ML estimates for real and hypothetical materials (not first-principles results).

## PtGe2 on GaP(001)
ML-DFT (r2SCAN) results
specific interfacial energy: 0.8 J/m2

## CoSn2 on top of Ge (110)
ML-DFT (r2SCAN) results
specific interfacial energy: 0.7 J/m2

## Os on top of SiGe (100)
ML-DFT (r2SCAN) results
specific interfacial energy: 1.3 J/m2

## ZrN on ZnSe(110)
ML-DFT (r2SCAN) results
specific interfacial energy: 1.1 J/m2